Estimated by a model fitted to DFT

* diamond-cubic C, Br interstitial migration, neutral charge state: ML-predicted r²SCAN migration barrier 5.01 eV
* bixbyite Y2O3, Cl interstitial adjacent to a vanadium interstitial: ML-estimated HSE06 (remark: shallow levels aren't counted) transition level above valence band (+2/+1) 2.56 eV
* alpha-Al2O3 [R-3c], As–C defect pair (As_{Al}–C_{Al}): ML-HSE06 binding energy (positive if they attract) (As_Al(0) + C_Al(+1) → As_Al–C_Al(+1)) 1.54 eV
* α-quartz SiO2, B–Hf defect pair (B_{Si}–Hf_{Si}): ML-estimated HSE06 binding energy (positive if they attract) (B_Si(+1) + Hf_Si(0) → B_Si–Hf_Si(+1)) 0.59 eV